## PbHfO₃/LaAlO₃ heterojunction, (001) orientation, at the in-plane lattice constant of SrSnO₃
an ML model of a dielectric-dependent hybrid + spin-orbit coupling results
remark: this method failed a lab check
VBM of the first layer relative to the second layer: 0.75 eV

## NaCa₂Be₄P₇ in No. 2, vacant phosphorus site, at the allowed chemical potentials that minimize its formation energy
ML-r2SCAN with HSE06 band edges results
remark: further charges may be stable
ΔHf (EF = E_VBM + Eg/2): 1.50 eV

## InSb (indium monoantimonide) in No. 216, (110)-oriented surface
ML-RPBE results
OH adsorption energy (RPBE): 0.54 eV

## Rh₂P (100) [Fm3̄m] grown on ZnGa₂S₄ (100) [I4̄]
ML-r2SCAN+rVV10 results
remark: this method failed a lab check
ideal work of separation: 2.06 J/m^2

## RbRa₄F₁₀ in No. 87
ML-DFT-r2SCAN results
plasma energy: 0.53 eV

## Mg₂Hf₅O₁₂ in No. 2
ML-DFT-r2SCAN results
hole mass: 4.6 m_e

## Y3CuIn3Ge2 in P-62m
ML-DFT-r2SCAN results
electron-phonon resistivity at 300 K: 50 μΩ-cm

## Be5Ge2Sn3N10 in C222, (501) surface
ML-DFT-r2SCAN results
surface energy σ: 1.99 J/m^2

## CoRu₃ in No. 194, (0001)-oriented surface
ML-RPBE results
OOH adsorption energy (RPBE): 3.04 eV

## Si₃Ge (112) [P4̄m2] [diamond structure (110)] on Si (110) [Fd3̄m], lattice match 2
ML-r2SCAN+rVV10 with HSE06 band edges results
VBM of the film relative to the substrate: 0.23 eV

## wolframite indium orthoniobate, iron on the niobium site
ML-r2SCAN with HSE06 band edges results
remark: further charges may be stable
(0/-1) defect level above the top of the valence band: 2.04 eV

## melt-quenched amorphous zirconium-niobium (73 at.% Zr and 27 at.% Nb)
ML-DFT-r2SCAN results
remark: a learned potential made the glass
mass density (ρ): 6.96 g/cm³

## KThO4 in F-43m
ML-DFT-r2SCAN results
ΔHf: -2.34 eV per atom

## Nb in Ir at 900 K
ML-DFT-r2SCAN results
ΔG_seg at grain boundaries: -0.31 eV

## Ca₀.₅Pb₀.₅Zr₀.₅Ge₀.₅O₃/SrHfₓSn₁₋ₓO₃ (x = 0.5) heterojunction, (001) orientation, at the in-plane lattice constant of BaTiO₃
an ML model of a dielectric-dependent hybrid + spin-orbit coupling results
remark: this method failed a lab check
VBM of the first layer relative to the second layer: 1.63 eV

## glassy zinc-tellurium-selenium (7 at.% Zn, 74 at.% Te and 19 at.% Se)
ML-r2SCAN+rVV10 results
remark: a learned potential made the glass
Young's modulus: 19.5 GPa

## Be₂TiO₄ in No. 95
ML-DFT-r2SCAN results
isotropic average of the lattice thermal conductivity tensor at 300 K without isotopic disorder (phonon Boltzmann equation, r2SCAN meta-GGA): 14.7 W/m·K

## Be (0001) deposited on CaMoO₄ (001)
ML-r2SCAN+rVV10 results
remark: this method failed a lab check
ideal work of separation: 0.67 J/m^2

## NaHfOBr₃ in No. 65, native sodium interstitial
ML-r2SCAN with HSE06 band edges results
remark: further charges may be stable
(0/-1) defect level above the top of the valence band: 4.27 eV

## Fr₃Fe₂Br₉ in No. 194
ML-r2SCAN+U+rVV10 and HSE06 results
static k value: 6.8

## Mn in I-43m, dilute Bi solute
ML-DFT-r2SCAN results
impurity solution energy relative to its pure element: 0.65 eV

## V (110) deposited on ZnF₂ (110)
ML-r2SCAN+rVV10 results
remark: this method failed a lab check
ideal work of separation: 1.63 J/m^2

## AuSbSe in No. 15
ML-DFT-HSE06 results
predicted E_gap: 0.33 eV

## Na₃AlP₂ in No. 14, molybdenum on the sodium site
ML-DD-RSH-CAM results
remark: further charges may be stable
(+1/0) defect level above the top of the valence band: 1.77 eV

## a-SiO₂/a-HfO₂ interface with Bi–Sm oxide interlayer (cation ratio 75:25)
ML-DFT-r2SCAN results
remark: a learned potential made the glass; this method failed a lab check; the HfO2 is largely crystalline
ΔVT: -0.669 V

## Zr10ON10 in P1
ML-DFT-r2SCAN results
predicted E_gap: 0.00 eV

## Cu₈Au₃GeSi₁₂ in No. 44
ML-DFT-r2SCAN results
predicted E_gap: 0.00 eV

## Hg2PbGe in I41/a
ML-DFT-r2SCAN results
ΔHf: 0.13 eV per atom

## amorphous Si90B10 oxynitride with 21% N
ML-r2SCAN+rVV10 results
remark: a learned potential made the glass
mass density (ρ): 2.34 g/cm³

## Sr₄MgGeMo₆S₁₂ in No. 1, temperature: 300
ML-DFT-r2SCAN results
isotropic average of the lattice thermal conductivity tensor at 300 K without isotopic disorder (phonon Boltzmann equation, r2SCAN meta-GGA): 0.91 W/m·K

## ErH₂/Ge (111) metal-semiconductor junction
ML-r2SCAN with HSE06 band edges results
remark: this method failed a lab check; 4f levels left out
barrier height ΦBn: 0.39 eV

## Co₅Mo in No. 2
ML-DFT-r2SCAN results
elastic shear modulus: 90 GPa